Machine-learning estimates, not calculations

compound & method & remark & result \\
\hline
film of SrRuO₃(100) (Pnma) on Nb₂AlC(0001) (P6₃/mmc) & ML-predicted r2SCAN+rVV10 & - & work per unit area to separate the interface into two free surfaces 3.8 J m⁻² \\
Ce(111) on Ti-ended Ti5Si3(0001) (Mn5Si3 structure) & ML-predicted r2SCAN+rVV10 & this method has passed no lab check, and failed one on pairs that react & reversible work per unit area to separate the interface into two free surfaces 2.7 J m⁻² \\
film of Be(101̄1) (P6₃/mmc) on CdSiAs₂(110) (I4̄2d) & ML-predicted r2SCAN+rVV10 & this method failed a lab check: work of separation & work per unit area to separate the interface into two free surfaces 1.4 J m⁻² \\
film of ZrIr₃(111) (Pm3̄m) on Co(101̄0) (P6₃/mmc) & ML-predicted r2SCAN+rVV10 & - & work per unit area to separate the interface into two free surfaces 4.5 J m⁻² \\
film of InAs(100) (F4̄3m) on ZrSiO₄(110) (I4₁/amd) & ML-predicted r2SCAN+rVV10 & - & work per unit area to separate the interface into two free surfaces 0.5 J m⁻² \\
film of IrO₂(110) (P4₂/mnm) on NbRu(101) (P4/mmm) & ML-predicted r2SCAN+rVV10 & - & work per unit area to separate the interface into two free surfaces 4.5 J m⁻² \\
film of ScAl₃(111) (Pm3̄m) on Bi₂Se₃(0001) (R3̄m) & ML-predicted r2SCAN+rVV10 & this method failed a lab check: work of separation & work per unit area to separate the interface into two free surfaces 0.7 J m⁻² \\
film of TiAl(001) (P4/mmm) on Nb₂C(100) (Pnma) & ML-predicted r2SCAN+rVV10 & - & work per unit area to separate the interface into two free surfaces 4.1 J m⁻² \\